Estimates from a network trained on simulations for materials that may not exist:

Task: estimate the ML-r2SCAN result for Na7LiW8O28 (space group P-1) (at 300 K).
Answer: lattice thermal conductivity without isotope scattering 1.1 W/mK

Q: What does ML-r2SCAN+rVV10 with HSE06 band edges give for tetragonal CuGaSe2(110) covered by cubic LiCl(100)?
A: The barrier height for holes going from LiCl to CuGaSe2 is -3.1 eV.

Q: What does ML-r2SCAN+rVV10 give for a tetragonal BaO2(001)/orthorhombic PdSe2(001) junction (remark: this method failed a lab check)?
A: The work of separation W_sep is 0.4 J/m^2.

Task: estimate the ML-DD-RSH-CAM result for a substitutional N impurity at the S site in calcium sulfide (space group Fm-3m) (remark: further charges may be stable).
Answer: (0/-) thermodynamic transition level above the valence band edge 2.0 eV

Task: estimate the ML-r2SCAN+rVV10 result for Ba8P5Se (space group I-4).
Answer: estimated band gap 0.0 eV

Task: estimate the ML-r2SCAN, quasi-harmonic to first order result for Cr2MnSi6 (space group Imma).
Answer: average linear CTE at 300 K (r2SCAN) 8 ppm/K

Task: estimate the ML-r2SCAN+rVV10 with HSE06 band edges result for a film of rhombohedral Ni3S2(10-11) on tetragonal Cu2ZnGeS4(001) (remark: this method failed a lab check).
Answer: n-type SBH 0.8 eV

Task: estimate the ML-r2SCAN result for the (0001) surface of Ti3C2Bi2 (space group R-3m).
Answer: WF 4.1 eV

Q: What does ML-r2SCAN give for Hf24.4Al6.5Si3.4O65.6 glass (remark: a learned potential made the glass)?
A: The ε(0) is 15.

Task: estimate the ML-r2SCAN result for CaSrRhGa2 (space group C2/m).
Answer: ħω_p 3.1 eV

Task: estimate the ML-r2SCAN result for Ti4WPd3 (space group P4/mmm).
Answer: ħω_p 3.9 eV

Task: estimate the ML-r2SCAN result for YLi3Te3 (space group R-3) (remark: without LO-TO splitting).
Answer: highest-frequency Γ mode without LO–TO splitting 335 cm^-1

Task: estimate the ML-PBEsol+U result for lanthanum chromite (space group R-3c).
Answer: electronic contribution to the dielectric constant 6.2

Q: What does ML-r2SCAN with HSE06's shift give for amorphous Hf53Al47 oxynitride with 90% N (remark: a learned potential made the glass; this method failed a lab check)?
A: The estimated Tauc optical gap is 3.2 eV.

Q: What does ML-r2SCAN give for a film of crystalline WZrN2 on a-HfSiO4, with 2 interfacial O atoms per nm² (remark: a learned potential made the glass; this method failed a lab check)?
A: The EWF is 4.9 eV.

Task: estimate the ML-r2SCAN+rVV10 result for amorphous Zn64As25Ga11 oxide (remark: a learned potential made the glass).
Answer: elastic modulus 82 GPa

Q: What does ML-r2SCAN+rVV10 give for Ca2NiV (space group R3m)?
A: The estimated band gap is 0.0 eV.

Q: What does ML-r2SCAN give for Fr7RbF16 (space group P1)?
A: The elastic shear modulus is 7 GPa.

Task: estimate the ML-r2SCAN result for amorphous Y64P14Pt15Al7 (remark: a learned potential made the glass; the modulus is about 15% above a fully relaxed glass's).
Answer: elastic modulus 61 GPa

Q: What does ML-r2SCAN+rVV10 with HSE06 band edges give for 1L-BiOBr on a 1T-TaSe2 electrode (remark: this method failed a lab check)?
A: The n-type SBH is 0.2 eV.

Task: estimate the ML-RPBE result for a (10-1) slab of Cr3Ga12FeIr (space group C2/m).
Answer: RPBE ΔE_ads(*O) -0.4 eV

Task: estimate the ML-r2SCAN result for Ca3SnTe4 (space group R-3m).
Answer: estimated band gap 1.7 eV

Task: estimate the ML-r2SCAN result for AlSi3 (space group Pmma).
Answer: bulk elastic modulus 89 GPa

Task: estimate the ML-r2SCAN with HSE06's shift result for amorphous Sb32S25Te43 (remark: a learned potential made the glass; this method failed a lab check).
Answer: estimated Tauc optical gap 0.8 eV

Q: What does ML-r2SCAN give for SrZnH4 (space group I41/a)?
A: The ΔE_f is -0.4 eV atom⁻¹.

Task: estimate the ML-r2SCAN result for the (111) surface of Mg3Co2Ru (space group Fd-3m).
Answer: WF 3.3 eV

Q: What does ML-HSE06 give for LaRh2O6 (space group P-31m)?
A: The estimated band gap is 0.4 eV.

Q: What does an ML model of a dielectric-dependent hybrid with spin–orbit coupling give for the β-(InxGa1−x)2O3 (x = 0.125)/β-Al1.25In0.25Ga0.5O3 interface grown on β-In0.5Ga1.5O3(−201) (remark: this method failed a lab check)?
A: The barrier height for holes going from β-In0.25Ga1.75O3 to β-Al1.25In0.25Ga0.5O3 is 0.2 eV.

Q: What does ML-HSE06 give for KHfAsSe (space group Cm)?
A: The electronic contribution to the dielectric constant is 8.0.

Q: What does ML-r2SCAN+U give for ErV(PO4)2 (space group C2) (remark: without LO-TO splitting)?
A: The highest-frequency Γ mode without LO–TO splitting is 1163 cm^-1.

Q: What does an ML model of the study of adsorption in HSE06+D4 (starting from r2SCAN's structures) give for a (0001) slab of Ba2PtGa (space group R3m)?
A: The E_ads of CO (HSE06+D4) is -0.9 eV.

Task: estimate the ML model of the study of a defect (r2SCAN, against HSE06's band edges) result for Be in an interstitial position in CaIn2P2 (space group R-3m) (remark: further charges may be stable).
Answer: E_form (mid-gap Fermi level, growth conditions favoring the defect) 2.5 eV